Formula; Symmetry; Method; Average acoustic velocity [km/s]
Mg2ZrNb3N6; C2/m; ML-r2SCAN; 5.37
Ca2Mg2N2O; I4/mmm, tetragonal; ML-r2SCAN; 5.86
Y6IrSi2; P-62m, hexagonal; ML-r²SCAN+rVV10; 2.65
ZnIn7Pd4Rh4; P-4, tetragonal; ML-r2SCAN; 2.22
La2Al4In25; P6_3/mcm, hexagonal; ML-r2SCAN; 1.37
Zr3Ni3Pt2; Pmmm, orthorhombic; ML-r2SCAN; 2.53
Hf5Zn; Cmmm, orthorhombic; ML-r2SCAN; 2.12
Zn2ScSbO6; C2/c; ML-r2SCAN; 3.76
Zr2NiN5; I4/mmm, tetragonal; ML-r2SCAN; 4.28
ZrSc2Zn6FeCo4; P4/mmm; ML-r2SCAN; 3.02
Fe5Pd3; Cmmm, orthorhombic; ML-r2SCAN; 2.63
LiRu2B2; Cmc2_1, orthorhombic; ML-r2SCAN; 4.26
Y2Pd5Ga; I4mm, tetragonal; ML-r2SCAN; 2.14
La5Pb3Ge; P6_3/mcm, hexagonal; ML-r2SCAN; 2.04
SrAlTaO5; C2/c, monoclinic; ML-r2SCAN; 3.54
CoAu5; C2/m, monoclinic; ML-r2SCAN; 1.41
Mg30Al15As3P2Ir10; P2/m, monoclinic; ML-r2SCAN; 3.37
La2NbAl10; I4/mmm, tetragonal; ML-r2SCAN; 3.90
Y5AlGa2; I4/mcm, tetragonal; ML-r2SCAN; 3.03
La6ZnGe3PPd4Ru; Cmcm, orthorhombic; ML-r2SCAN; 2.27
Sc4SiGa3; P2/c, monoclinic; ML-r2SCAN; 3.88
TaZn2In; P4/mmm, tetragonal; ML-r2SCAN; 3.00
Hf4BN2; Cmcm, orthorhombic; ML-r2SCAN; 3.52
Cr2Te2Se; R-3m, rhombohedral; ML-r²SCAN+rVV10; 2.16
Mg2RhSn4; Amm2, orthorhombic; ML-r2SCAN; 2.01
CrTa2O6; C2/c, monoclinic; ML-r²SCAN+U; 3.05
Nb2Ni; I4/mmm; ML-r2SCAN; 2.90
Be5Zn3CdFe3; Pm; ML-r2SCAN; 3.53
NbAgPdCu; I-4m2, tetragonal; ML-r2SCAN; 2.51
Mn7Be24CuP32; Cmmm, orthorhombic; ML-r2SCAN; 5.24
ScHfHg4; C2/m, monoclinic; ML-r2SCAN; 1.72
V2Mn2C3; C2/m, monoclinic; ML-r2SCAN; 4.98